Estimated by a model fitted to DFT

| formula | functional | remark | W_sep [J/m2] |
|---|---|---|---|
| Fm-3m Rb2S(110) with a P6/mmm ThNi2(10-11) overlayer | ML-r2SCAN+rVV10 | this method failed a lab check: work of separation | 0.83 |
| R-3c Al2O3(11-23) with a Fd-3m YNi2(100) overlayer | ML-r2SCAN+rVV10 | this method failed a lab check: work of separation | 2.56 |
| P-3m1 La2O3(0001) with a Fm-3m VH2(111) overlayer | ML-r2SCAN+rVV10 | this method failed a lab check: work of separation | 0.86 |
| film of TiAl(101) on GaN(11−20) | ML-r2SCAN+rVV10 | this method failed its lab check | 2.69 |
| Pa-3 PdAs2(110) on Pm-3n Nb3Au(110) | ML-r2SCAN+rVV10 | - | 3.54 |
| Fm-3m Al(100) on I4/mmm ZrAl3(001) | ML-r2SCAN+rVV10 | - | 2.9 |
| R3c BiAlO3(11-20) with a Fm-3m Mg2Si(110) overlayer | ML-r2SCAN+rVV10 | - | 2.28 |
| Immm V3B4(112) on Fm-3m PaN(100) | ML-r2SCAN+rVV10 | - | 2.54 |
| P42/mnm MgSb2O6(100) on P212121 BeO2H2(001) | ML-r2SCAN+rVV10 | - | 1.57 |
| P63/mmc Ti3Al(10-10) on P-6m2 WC(10-11) | ML-r2SCAN+rVV10 | - | 4.92 |
| Pa-3 PtP2(100) with a Pm-3m BaSnO3(100) overlayer | ML-r2SCAN+rVV10 | - | 1.42 |
| film of CuAu(101) on rutile-structured TiO2(100) | ML-r2SCAN+rVV10 | this method failed a lab check: a work of adhesion's change between two substrates | 0.68 |